crystal, functional, remark, hole barrier from the first layer into the second [eV]
β-(Al0.75Ga0.25)2O3/β-(Al0.625Ga0.375)2O3 heterojunction (substrate: β-Al2O3(−201)), an ML model of a dielectric-dependent hybrid + SOC, this method failed a lab check, -0.1
LaGaO3/CaZr0.5Ti0.5O3 heterojunction (substrate: LSAT(001)), an ML model of a dielectric-dependent hybrid + SOC, this method failed a lab check, 0.1
β-Al0.75In0.5Ga0.75O3/β-Al0.75In0.25GaO3 heterojunction (substrate: β-Ga2O3(010)), an ML model of a dielectric-dependent hybrid + SOC, this method failed a lab check, 0.0
PbTiO3/BiScO3 heterojunction (substrate: PbSnO3(001)), an ML model of a dielectric-dependent hybrid + SOC, this method failed a lab check, 0.3